A fitted model's guesses (not simulated directly).

Q: What does ML-r2SCAN+rVV10 give for amorphous TaGeSe (atomic ratio Ta:Ge:Se = 19:7:74) (remark: a learned potential made the glass)?
A: The formation energy is -0.5 eV/atom.

Q: What does ML-r2SCAN+rVV10 give for amorphous Nb16.9Ta8.7Te1.7Zr1.7O70.9 (remark: a learned potential made the glass)?
A: The formation energy is -2.9 eV/atom.

Task: estimate the ML-r2SCAN+rVV10 result for amorphous GeSeS (atomic ratio Ge:Se:S = 13:53:34) (remark: a learned potential made the glass).
Answer: formation energy 0.0 eV/atom

Q: What does ML-r2SCAN+rVV10 give for amorphous La63W37 oxide (remark: a learned potential made the glass)?
A: The formation energy is -3.2 eV/atom.

Q: What does ML-r2SCAN give for amorphous FeAlZr (atomic ratio Fe:Al:Zr = 59:26:15) (remark: a learned potential made the glass)?
A: The formation energy is -0.1 eV/atom.

Q: What does ML-r2SCAN+rVV10 give for amorphous NbSbSe (atomic ratio Nb:Sb:Se = 14:6:80) (remark: a learned potential made the glass)?
A: The formation energy is -0.2 eV/atom.

Task: estimate the ML-r2SCAN+rVV10 result for amorphous Si29.7Sn3.7O66.7 (remark: a learned potential made the glass).
Answer: formation energy -2.8 eV/atom

Q: What does ML-r2SCAN give for amorphous Ta51Co10P27B12 (remark: a learned potential made the glass)?
A: The formation energy is -0.4 eV/atom.

Task: estimate the ML-r2SCAN+rVV10 result for amorphous Ge19Si17Se64 (remark: a learned potential made the glass).
Answer: formation energy -0.3 eV/atom

Q: What does ML-r2SCAN+rVV10 give for amorphous SiB:H (16 at.% Si, 70 at.% B and 14 at.% H, density 1.896 g/cm³) (remark: a learned potential made the glass)?
A: The formation energy is 0.2 eV/atom.

Q: What does ML-r2SCAN+rVV10 give for amorphous Hf–O–N (34.5 at.% Hf, 58.3 at.% O and 7.2 at.% N) (remark: a learned potential made the glass)?
A: The formation energy is -3.5 eV/atom.

Q: What does ML-r2SCAN+rVV10 give for amorphous Ce46La34Al20 oxide (remark: a learned potential made the glass)?
A: The formation energy is -3.2 eV/atom.

Task: estimate the ML-r2SCAN+rVV10 result for amorphous Al26.6Pb9.4Si4.9O59.1 (remark: a learned potential made the glass).
Answer: formation energy -2.8 eV/atom

Q: What does ML-r2SCAN+rVV10 give for amorphous Ta67Hf20Si13 oxide (remark: a learned potential made the glass)?
A: The formation energy is -3.1 eV/atom.

Task: estimate the ML-r2SCAN+rVV10 result for amorphous Bi59Al33Ti8 oxide (remark: a learned potential made the glass).
Answer: formation energy -2.1 eV/atom

Task: estimate the ML-r2SCAN+rVV10 result for amorphous Ge7Te74S19 (remark: a learned potential made the glass).
Answer: formation energy 0.1 eV/atom

Task: estimate the ML-r2SCAN+rVV10 result for amorphous Si–Ge–O–N (34.7 at.% Si, 4.3 at.% Ge, 26.8 at.% O and 34.1 at.% N) (remark: a learned potential made the glass).
Answer: formation energy -1.7 eV/atom

Q: What does ML-r2SCAN+rVV10 give for amorphous Si18.5La13.9Ti3.2O64.3 (remark: a learned potential made the glass)?
A: The formation energy is -3.4 eV/atom.

Task: estimate the ML-r2SCAN+rVV10 result for amorphous La25.8Ti8.7Al1.9Hf1.5O62 (remark: a learned potential made the glass).
Answer: formation energy -3.7 eV/atom

Q: What does ML-r2SCAN+rVV10 give for amorphous Sr–B–O–N (25 at.% Sr, 24 at.% B, 31.1 at.% O and 19.9 at.% N) (remark: a learned potential made the glass)?
A: The formation energy is -2.3 eV/atom.

Q: What does ML-r2SCAN+rVV10 give for amorphous Hf71Ge20Ta9 oxide (remark: a learned potential made the glass)?
A: The formation energy is -3.3 eV/atom.

Task: estimate the ML-r2SCAN+rVV10 result for amorphous Ga24Te49S27 (remark: a learned potential made the glass).
Answer: formation energy -0.3 eV/atom

Q: What does ML-r2SCAN+rVV10 give for amorphous Si31.7Ca2.4O65.9 (remark: a learned potential made the glass)?
A: The formation energy is -3.0 eV/atom.

Task: estimate the ML-r2SCAN+rVV10 result for amorphous Si19Ge14Te67 (remark: a learned potential made the glass).
Answer: formation energy 0.0 eV/atom

Q: What does ML-r2SCAN+rVV10 give for amorphous GeNSeS (atomic ratio Ge:N:Se:S = 54:8:20:18) (remark: a learned potential made the glass)?
A: The formation energy is -0.1 eV/atom.

Task: estimate the ML-r2SCAN+rVV10 result for amorphous La26.9Sr6.8Zr6.4O59.9 (remark: a learned potential made the glass).
Answer: formation energy -3.6 eV/atom

Task: estimate the ML-r2SCAN+rVV10 result for amorphous Si17.3Hf13.3Zr2.7O66.7 (remark: a learned potential made the glass).
Answer: formation energy -3.3 eV/atom

Task: estimate the ML-r2SCAN+rVV10 result for amorphous Si87Al13 oxynitride with 46% N (remark: a learned potential made the glass).
Answer: formation energy -2.0 eV/atom

Q: What does ML-r2SCAN+rVV10 give for amorphous Ba–Si–B–O–N (16.9 at.% Ba, 16 at.% Si, 11.5 at.% B, 34.5 at.% O and 21.1 at.% N) (remark: a learned potential made the glass)?
A: The formation energy is -2.3 eV/atom.

Q: What does ML-r2SCAN+rVV10 give for amorphous Ti14.4Hf10.8Al5.8Sr5O64 (remark: a learned potential made the glass)?
A: The formation energy is -3.5 eV/atom.

Task: estimate the ML-r2SCAN+rVV10 result for amorphous La50Si34Hf11Ti5 oxide (remark: a learned potential made the glass).
Answer: formation energy -3.5 eV/atom

Q: What does ML-r2SCAN+rVV10 give for amorphous GeSiSeS (atomic ratio Ge:Si:Se:S = 38:9:14:39) (remark: a learned potential made the glass)?
A: The formation energy is -0.3 eV/atom.